# Properties predicted by machine learning for possibly hypothetical materials (not first-principles results)

1. AuSbCl₆ in C2/m: ML-r2SCAN+rVV10 electron effective mass m_n* (density of states) 1.8 m0
2. FeRhBiO₅ in P2₁/c: ML-r2SCAN+U electron effective mass m_n* (density of states) 5 m0
3. NaPr3Ge4O13 in P-1: ML-DFT (r2SCAN) electron effective mass m_n* (density of states) 0.5 m0
4. ZnAg₂SeCl₂ in Cmc2₁: ML-r2SCAN+rVV10 electron effective mass m_n* (density of states) 0.27 m0